Approximate values from a learned model for known or invented materials (not first-principles results):

crystal & space group & case & method & remark & result \\
\hline
a-HfSiO$_{4}$/W$_{3}$Cr interface, with 7 interfacial O atoms per nm² & - & - & ML-r2SCAN meta-GGA & a learned potential made the glass; this method failed a lab check & gate electrode EWF 4.73 eV \\
RhTe$_{2}$/single-layer GaTe contact & - & - & ML-r2SCAN+rVV10 with HSE06 band edges & this method failed a lab check & φ$_{Bn}$ 1.07 eV \\
Ge$_{13}$Te$_{37}$S$_{50}$ glass & - & - & ML-r2SCAN+rVV10 & a learned potential made the glass & formation energy -0.05 eV atom⁻¹ \\
orthorhombic NiTh & Cmcm & (101) face & ML-r2SCAN meta-GGA & - & work function Φ 3.11 eV \\
HfSi & P213 & (201) surface & ML-r2SCAN meta-GGA & - & surface formation energy 1.71 J/m² \\
Ba2ZnMoO6 & Fm-3m & (111) surface & ML-r2SCAN meta-GGA & - & E$_{vac}$ − E$_{VBM}$ 4.66 eV \\
74.2SrO–22Ta$_{2}$O$_{5}$–3.8Al$_{2}$O$_{3}$ glass (mol%) & - & - & ML-r2SCAN with HSE06's shift & a learned potential made the glass; this method failed a lab check & estimated Tauc gap 5.19 eV \\
trigonal Au$_{2}$MnS$_{3}$ & P$\bar{3}$1m & - & ML-r2SCAN meta-GGA & - & estimated bandgap 0.00 eV \\
a-ZrO$_{2}$/PtSi$_{3}$ interface, with 7 interfacial O atoms per nm² & - & - & ML-r2SCAN meta-GGA & a learned potential made the glass; this method failed a lab check & gate electrode EWF 3.91 eV \\
monoclinic Ca$_{2}$O$_{6}$Sr & C2/c & - & ML-HSE06 hybrid DFT & - & estimated bandgap 5.08 eV \\
monoclinic Ge$_{4}$PtRh & C2/c & - & ML-r2SCAN meta-GGA & - & plasma energy 3.84 eV \\
monoclinic Ca$_{3}$O$_{6}$Se & P2$_{1}$/c & 300 K & ML-r2SCAN meta-GGA & - & phonon thermal conductivity of the isotopically pure crystal 3.6 W/m-K \\